{"compound": "cubic aluminium phosphide", "space_group": "F-43m, cubic", "system": "N on the P site, defect formation energy minimized over growth conditions", "method": "ML-r²SCAN with HSE06 band edges", "remark": "further charges may be stable", "defect formation energy at mid-gap [eV]": 1.61}
{"compound": "monoclinic cesium beryllium oxide Cs2Be2O3", "space_group": "P21/c, monoclinic", "system": "(10-2) surface", "method": "ML-DFT-r2SCAN", "ionisation energy [eV]": 2.81}
{"compound": "a-C44Se14S42", "method": "ML-r²SCAN with HSE06's shift", "remark": "a learned potential made the glass; this method failed a lab check", "predicted Eg (Tauc) [eV]": 2.54}
{"compound": "amorphous 66.7SnO2·24ZnO·9.3In2O3", "method": "ML-r²SCAN with HSE06's shift", "remark": "a learned potential made the glass; this method failed a lab check", "predicted Eg (Tauc) [eV]": 2.14}
{"compound": "NiSi–InGaP2 (110) interface", "method": "ML-DFT-r2SCAN", "interfacial energy [J m⁻²]": 1.20}
{"compound": "monoclinic PtSiP4", "space_group": "P21/c, monoclinic", "method": "ML-DFT-r2SCAN", "conduction-band effective mass [m0]": 0.34}
{"compound": "BaCu2O2 (001)/Rb2S (110) heterojunction", "method": "ML-r²SCAN+rVV10 with HSE06 band edges", "VBO (film − the substrate) [eV]": 0.47}
{"compound": "crystalline RuV on amorphous ZrO2", "method": "ML-DFT-r2SCAN", "remark": "a learned potential made the glass", "work of adhesion Wad for rigid separation [J m⁻²]": 3.32}